Machine-learning estimates, not calculations

interface between Al (001) and corundum-type Ga2O3 (11−20) by ML-predicted r2SCAN+rVV10 (remark: this method failed a lab check: a work of adhesion's change between two substrates) => work of separation 2.2 J/m^2